Properties predicted by machine learning for real and hypothetical materials (not calculations).

We ran ML-r2SCAN on Mo3Tl in contact with SiO2 (remark: a learned potential made the glass; this method failed a lab check) and found that its effective work function is 4.04 eV.
We ran ML-r2SCAN on NbSb in contact with ZrO2 (remark: a learned potential made the glass; this method failed a lab check) and found that its effective work function is 4.41 eV.
When Be3Pt on amorphous ZrO2 is calculated with ML-r2SCAN (remark: a learned potential made the glass; this method failed a lab check), the effective work function is 3.80 eV.
We ran ML-r2SCAN on crystalline Zr3Al in contact with HfO2, interfacial oxygen 7 nm⁻² (remark: a learned potential made the glass; this method failed a lab check) and found that its effective work function is 3.55 eV.
When crystalline MoScC2 on amorphous Al2O3 is calculated with ML-r2SCAN (remark: a learned potential made the glass; this method failed a lab check), the effective work function is 4.00 eV.
When LaSr in contact with SiO2 is calculated with ML-r2SCAN (remark: a learned potential made the glass; this method failed a lab check), the effective work function is 2.90 eV.
We ran ML-r2SCAN on Ag3Zr in contact with SiO2 (remark: a learned potential made the glass; this method failed a lab check) and found that its effective work function is 3.89 eV.
We ran ML-r2SCAN on Nb3In in contact with HfO2 (remark: a learned potential made the glass; this method failed a lab check) and found that its effective work function is 3.86 eV.
We ran ML-r2SCAN on Ga3Mo in contact with Al2O3 (remark: a learned potential made the glass; this method failed a lab check) and found that its effective work function is 3.99 eV.
We ran ML-r2SCAN on BiPt on amorphous SiO2 (remark: a learned potential made the glass; this method failed a lab check) and found that its effective work function is 3.86 eV.
We ran ML-r2SCAN on largely disordered Re3Ca on amorphous Al2O3 (remark: a learned potential made the glass; this method failed a lab check) and found that its effective work function is 3.43 eV.
When crystalline Ag3TcC4 in contact with HfSiO4, interfacial oxygen 4.5 nm⁻² is calculated with ML-r2SCAN (remark: a learned potential made the glass; this method failed a lab check), the effective work function is 4.77 eV.
We ran ML-r2SCAN on Sr3Nb in contact with Al2O3 (remark: a learned potential made the glass; this method failed a lab check) and found that its effective work function is 3.28 eV.
We ran ML-r2SCAN on Sc3Hf in contact with ZrO2 (remark: a learned potential made the glass; this method failed a lab check) and found that its effective work function is 3.60 eV.
When Zn3La on amorphous ZrO2 is calculated with ML-r2SCAN (remark: a learned potential made the glass; this method failed a lab check), the effective work function is 3.59 eV.
When BaMo in contact with HfSiO4, interfacial oxygen 4.5 nm⁻² is calculated with ML-r2SCAN (remark: a learned potential made the glass; this method failed a lab check), the effective work function is 3.56 eV.